According to ML-r2SCAN with HSE06 band edges, Cu-site Co in copper gallium sulfide (CuGaS2) (I-42d) (in the growth that favours it most) (remark: further charges may be stable) has a formation energy with Fermi level in mid gap of 0.3 eV.
According to ML-DFT-r2SCAN, SiW on amorphous SiO2 (remark: a learned potential made the glass; this method failed a lab check) has an effective work function of 4.4 eV.
At the ML-DFT-r2SCAN level, ordered Ga0.5In0.5Sb (P-4m2) shows a mean lattice thermal conductivity with one isotope of each element at 300 K by the Boltzmann equation in r2SCAN of 15 W/(m K).
According to ML-r2SCAN+rVV10 with HSE06 band edges, Bi2Ti4O11(20-1)/Ge(111), fit 3 has a valence offset (film less substrate) of -2.9 eV.